Estimates, from a fitted model

For each compound: ML-estimated elastic constant C11 [GPa]; ML-estimated Debye characteristic temperature [kelvins]
F2 (P63/mmc): 6.7 160
KI₀.₂₉Br₀.₇₁: 32 150
intermetallic Al₀.₈Ni₆.₃₂W₀.₇₉₂Nb₀.₀₈₈: 290 420
MnBrCu₂: 78 200
Rh₂NdB₂C: 280 380
Ni₅Y₃Ge₆C₂: 220 360
NCoRh₀.₁Ni₀.₉: 300 440
intermetallic V₀.₈In₀.₂: 220 390
intermetallic V₈Ir: 300 420
Li₀.₂₂Ni₀.₇₈O (lithium nickel oxide): 280 570
Fe₁.₉₆Ga₀.₀₄O₃ (iron gallium oxide): 320 580
RbV₀.₀₆Ni₀.₉₄Cl₃ (rubidium vanadium nickel chloride): 35 200
hexagonal ZrBr₂.₅₈₄Cl₀.₆₄₆ (P6₃/mcm): 31 150
intermetallic Ca₁₄La₃Au₆: 49 170
Ca0.1SiNi1.9O4: 300 670
intermetallic Pb₀.₂Ga₀.₈: 63 170
HfV3: 170 250
Tm₃Ga₅Rb₂TeO₁₅: 160 380
cubic intermetallic Sr₀.₉₈Eu₀.₀₂ (Im3̄m): 16 140
Gd₂₁Fe₈In₇Si₁₂ (gadolinium iron indium silicide): 130 270
La₀.₀₂Eu₁.₉₈O₃ (lanthanum europium oxide): 200 350
F₃Sn₇: 71 190
hexagonal intermetallic Ir₀.₅Ru₀.₅ (P6₃/mmc): 612 450
Rb4LiLaCl8: 35 190